Estimates, from a fitted model

Columns: ML-estimated temperature of fusion [K]; ML-estimated hardness H [GPa]; ML-estimated bulk modulus [GPa]; ML-estimated formation enthalpy [eV/atom]
tetragonal LiBrF4 (#88) is 386, 1.05, 19, -1.7
NbSb is 1944, 3.58, 130, -0.38
Sn0.051In0.949 is 405, 0.50, 41, -0.03
EuSc2 is 1290, 0.72, 32, -0.07
InCuAs2Se6 is 776, 1.55, 31, -0.26
Ca6LuNb6GaO24 is 1805, 7.3, 130, -3.2
InGa2As3 is 1259, 5.3, 68, -0.37
Na2PtF6 is 835, 1.94, 34, -2.3